# ML estimates for real and hypothetical materials

Compound & Symmetry & System & Method & Remark & Result \\
\hline
P63mc InN(10-10) on I41/amd CaCrO4(110) & - & - & ML-r2SCAN+rVV10 with HSE06 band edges & - & valence offset (film less substrate) 2.4 eV \\
TiNi$_2$Cu$_2$ & Immm & - & ML-DFT-r2SCAN & - & predicted band gap 0.0 eV \\
CaAl$_2$Si$_2$O$_8$ & P$\bar{1}$ & Li replacing Ca (LiCa) & ML-DD-RSH-CAM & further charges may be stable & transition level above valence band (0/-1) 2.6 eV \\
bilayer TiNbS$_4$ & - & - & ML-r2SCAN+rVV10 & this method failed a lab check & work of separation 0.35 J/m² \\
Ti$_4$TaC$_4$ & I4/m & - & ML-r2SCAN+rVV10 & - & bulk modulus 231 GPa \\
Nb$_2$Se(100) (C2/m)/Ge(100) (Fd$\bar{3}$m) stack, lattice match 2 & - & - & ML-r2SCAN+rVV10 with HSE06 band edges & this method failed a lab check & electron barrier 0.7 eV \\
LaY$_2$TaO$_7$ & Cmcm & - & ML-DFT-r2SCAN & - & static dielectric constant 28 \\
CaInGa$_3$OS$_6$ & Cmm2 & (221)-oriented surface & ML-DFT-r2SCAN & - & surface energy 0.6 J/m² \\
C$_{15}$H$_{14}$Br$_2$O$_4$ & P$\bar{1}$ & pair of C_Br and Br_C antisite defects, charge: 0 & ML-DFT-r2SCAN & - & energy to exchange two nearby atoms 3.1 eV \\
AuIn$_2$(111)/single-layer HfS$_2$ junction & - & - & ML-r2SCAN+rVV10 & - & unrelaxed work of separation 0.5 J/m² \\
ordered ScS$_{0.5}$Te$_{0.5}$ & P6$_3$/mmc & - & ML-DFT-r2SCAN & - & bulk modulus 86 GPa \\
ordered Sn$_{0.875}$Ge$_{0.125}$O$_2$ & Immm & Ag interstitial ($\mathrm{Ag_{i}}$) & an ML model of the study of a defect (r2SCAN, against HSE06's band edges) & further charges may be stable & defect's formation energy in mid-gap, under the growth that favours it 3.3 eV \\
CuSiAsS & R3m & carriers: holes & ML-HSE06 with spin-orbit coupling where it matters, averaged at 300 K, over all directions & - & mean hole mass in HSE06 0.5 mₑ \\
Au(001) on WO3(−101) (monoclinic tungsten trioxide structure) & - & - & ML-r2SCAN+rVV10 & this method failed a lab check & work of separation 0.4 J/m² \\
Ti$_3$C$_2$As & P6$_3$/mmc & (0001)-oriented surface & ML-DFT-r2SCAN & - & work function 5.4 eV \\
Tl$_3$In$_3$Se$_2$S$_4$ & Cmce & - & ML-r2SCANh & - & formation energy -0.7 eV per atom \\
GdAlTeO6 & P312 & - & ML-DFT-r2SCAN & - & electronic permittivity by r2SCAN 3.5 \\
NaNi$_2$Sb$_3$ & P6$_3$/mmc & - & ML-DFT-r2SCAN & - & formation energy -0.2 eV per atom \\
Mg$_2$GeS$_3$ & Cc & (11$\bar{1}$)-oriented surface & an ML model of the study of adsorption in HSE06 (starting from r2SCAN's structures) & - & adsorption energy of CO by HSE06 -0.4 eV \\
La2OTeF2 & P63/m & - & ML-DFT-r2SCAN & - & electron effective mass 2.1 electron masses \\
Ca$_3$HfSi$_2$O$_9$ & P2$_1$/c & (21$\bar{1}$)-oriented surface & ML-DFT-r2SCAN & - & surface energy 1.2 J/m² \\
Ga$_2$S$_3$ & C2/m & neutral Ga vacancy (VGa), Ga-rich chemical potentials & ML-DFT-r2SCAN & - & formation energy 3.6 eV \\
PbZrO$_3$/SrZr$_x$Hf$_{1-x}$O$_3$ (x = 0.75), pseudomorphic on SrTiO$_3$(001) & - & - & an ML model of a dielectric-dependent hybrid + spin-orbit coupling & this method failed a lab check & electron barrier from the first layer into the second 1.4 eV \\
NaInHf$_2$O$_6$ & Pbca & - & ML-DFT-r2SCAN & - & shear modulus 75 GPa \\
Zn0.4375Cd0.125Mg0.4375S0.125Se0.8125Te0.0625/InP on InP(001) & - & - & ML-HSE06 + spin-orbit coupling & this method failed a lab check & electron barrier from the first layer into the second -0.4 eV \\
amorphous (Si$_{0.46}$Zr$_{0.23}$Ge$_{0.18}$Ti$_{0.13}$)O$_2$ & - & - & ML-DFT-r2SCAN & a learned potential made the glass & static dielectric constant 8 \\
Nb$_3$VCo$_3$NiB$_4$ & P6/mmm & neutral Co vacancy ($\mathrm{Vac_{Co}}$), Co-rich chemical potentials & ML-DFT-r2SCAN & - & formation energy 1.7 eV \\
film of LiTl(100) (Pm$\bar{3}$m) on PaAs(100) (Fm$\bar{3}$m) & - & - & ML-r2SCAN+rVV10 & this method failed a lab check & work of separation 1.2 J/m² \\
amorphous Y0.8Si0.2O1.16N0.29 on monolayer WS2 & - & - & ML-r2SCAN with hybrid band edges & a learned potential made the glass; this method failed a lab check & electron barrier 2.8 eV \\
Hf2GeTiO8 & I-4 & - & ML-DFT-HSE06 & - & static dielectric constant 21 \\
SrGa$_2$Ti$_2$O$_8$ & C2/c & Ni replacing Ga (NiGa), under the most favorable growth conditions for the defect & ML-r2SCAN with HSE06 band edges & further charges may be stable & formation energy with Fermi level in mid gap 1.1 eV \\
Y4SbTe2S & P4mm & - & ML-r2SCAN+rVV10 & - & shear modulus 40 GPa \\